Estimated by a model fitted to DFT

## SiC, Mn_C–V_C pair in charge state 0, 4H
estimated HSE06 results
migration energy: 4.47 eV

## MgO, Cl(O) diffusing via V(O) in the +3 charge state, rock-salt
estimated HSE06 results
migration barrier: 2.28 eV